Calculated results with some random noise added

monoclinic HfO2, Fe_{i} migration, neutral, unpaired electrons: 2 / approximate r²SCAN / Em in the (1 0 0) plane: 2.54 eV